According to ML-r2SCAN with HSE06's shift, Al<sub>0.4</sub>Hf<sub>0.29</sub>Si<sub>0.16</sub>Zr<sub>0.15</sub>O<sub>0.72</sub>N<sub>0.72</sub> glass (remark: a learned potential made the glass; this method failed a lab check) has an estimated Tauc band gap of 3.67 eV. According to ML-r2SCAN meta-GGA, Sm7ZrPd8Pb4 (I212121) (remark: 4f levels left out) has an estimated band gap of 0.00 eV. According to ML-r2SCAN with HSE06 band edges, an oxygen vacancy (V<sub>O</sub>) in Nd<sub>3</sub>AlO<sub>6</sub> (Cmc2<sub>1</sub>) (remark: further charges may be stable; 4f levels left out) has a (0/1+) donor level above the valence band of 4.42 eV. According to ML-r2SCAN+rVV10, Pd<sub>7</sub>Se<sub>4</sub>(100) [P2<sub>1</sub>2<sub>1</sub>2]/ScTaO<sub>4</sub>(010) [P2/c] (remark: this method failed a lab check) has a work per unit area to separate the interface into two free surfaces of 0.86 J/m². At the ML-r2SCAN meta-GGA level, the (20-1) face of SrSn(AsO<sub>4</sub>)<sub>2</sub> (C2/m) (from the bulk band edges) shows a VBM depth below vacuum of 8.21 eV. At the ML-HSE06 on a learned potential's paths level, migration of the chlorine vacancy in TlZn<sub>5</sub>Cl<sub>11</sub> (C2/m) (ion charge: -1, path: the easiest) shows an activation energy for migration of 0.60 eV. At the ML-r2SCAN with HSE06's shift level, amorphous Te64As9S27 (remark: a learned potential made the glass; this method failed a lab check) shows an estimated Tauc band gap of 0.63 eV. According to ML-r2SCAN meta-GGA, a neutral fluorine vacancy (V<sub>F</sub>) in Ag<sub>2</sub>MgCrF<sub>7</sub> (Imma) (μ_F at the F-rich limit) has a ΔE<sub>f</sub> of 4.70 eV. According to ML-r2SCAN meta-GGA, the (01-12) surface of BRhF6 (R-3) (from the bulk band edges) has a VBM depth below vacuum of 8.80 eV. According to ML-r2SCAN+rVV10, the (100) face of PdSnSe (P2<sub>1</sub>/c) has a surface formation energy of 0.75 J/m². According to ML-r2SCAN with HSE06's shift, SiO<sub>2</sub>–B<sub>2</sub>O<sub>3</sub>–K<sub>2</sub>O–Na<sub>2</sub>O glass (60.1 mol% SiO<sub>2</sub>, 19.6 mol% B<sub>2</sub>O<sub>3</sub>, 16.8 mol% K<sub>2</sub>O, 3.5 mol% Na<sub>2</sub>O) (remark: a learned potential made the glass; this method failed a lab check) has an estimated Tauc band gap of 6.48 eV. At the ML-r2SCAN meta-GGA level, Sr<sub>3</sub>CrN<sub>4</sub> (Pmn2<sub>1</sub>) (300 K) shows a k<sub>L</sub> (no isotope scattering) of 3.08 W m-1 K-1. At the ML-r2SCAN meta-GGA level, a dilute Zr dopant in bcc wolfram shows a dissolution energy from the elemental solute of 0.12 eV. At the ML-r2SCAN meta-GGA level, Sr<sub>8</sub>Al<sub>2</sub>P (C2/m) shows a shear modulus of elasticity of 11.6 GPa. At the ML-r2SCAN meta-GGA level, PtTe2 on CdSe(000-1) shows an interface energy E<sub>int</sub> of 0.43 J/m². According to ML-r2SCAN with hybrid band edges, a 4H-SiC channel with an amorphous Hf<sub>0.6</sub>Ge<sub>0.4</sub>O<sub>2</sub> dielectric (remark: a learned potential made the glass; this method failed a lab check) has a conduction band discontinuity (Hf<sub>0.6</sub>Ge<sub>0.4</sub>O<sub>2</sub> relative to 4H-SiC) of 0.72 eV. At the ML-HSE06 + SOC level, Hg<sub>0.5</sub>Zn<sub>0.5</sub>S<sub>0.3125</sub>Te<sub>0.6875</sub>/Zn<sub>0.625</sub>Cd<sub>0.375</sub>Se<sub>0.375</sub>Te<sub>0.625</sub>, strained to InP (001) (remark: this method failed a lab check) shows a conduction band offset of Zn<sub>0.625</sub>Cd<sub>0.375</sub>Se<sub>0.375</sub>Te<sub>0.625</sub> with respect to Hg<sub>0.5</sub>Zn<sub>0.5</sub>S<sub>0.3125</sub>Te<sub>0.6875</sub> of 0.66 eV. According to ML-PBE0, Y<sub>2</sub>Ti<sub>2</sub>Tl<sub>4</sub>O<sub>9</sub> (P4bm) has a ΔH<sub>f</sub> of -2.40 eV per atom. According to ML-r2SCAN meta-GGA, Ti<sub>40</sub>Zr<sub>32</sub>Pt<sub>28</sub> glass (at.%) (remark: a learned potential made the glass; the modulus is about 15% above a fully relaxed glass's) has a Young modulus of 94 GPa. According to ML-r2SCAN meta-GGA, amorphous HfO<sub>2</sub> covered by crystalline W<sub>3</sub>HfC<sub>4</sub> (remark: a learned potential made the glass; this method failed a lab check) has an eWF of 4.04 eV. At the ML-r2SCAN+rVV10 level, the (113) face of BiNOF<sub>6</sub> (P4<sub>2</sub>cm) shows a surface formation energy of 0.22 J/m². At the ML-r2SCAN+rVV10 with HSE06 band edges level, InP(100) [F-43m] covered by LiF(100) [Fm-3m], fit 2 shows a valence band offset of LiF with respect to InP of -5.31 eV. At the ML model of a dielectric-dependent hybrid + SOC level, β-(In<sub>0.125</sub>Ga<sub>0.875</sub>)<sub>2</sub>O<sub>3</sub>/β-AlIn<sub>0.25</sub>Ga<sub>0.75</sub>O<sub>3</sub>, strained to β-Al<sub>1.25</sub>In<sub>0.5</sub>Ga<sub>0.25</sub>O<sub>3</sub> (−201) (remark: this method failed a lab check) shows a conduction band offset of β-AlIn<sub>0.25</sub>Ga<sub>0.75</sub>O<sub>3</sub> with respect to β-In<sub>0.25</sub>Ga<sub>1.75</sub>O<sub>3</sub> of 0.63 eV. According to ML-r2SCAN+U, Mo4O11 (Cc) (remark: without LO-TO splitting) has a highest-frequency Γ mode without LO–TO splitting of 980 cm⁻¹.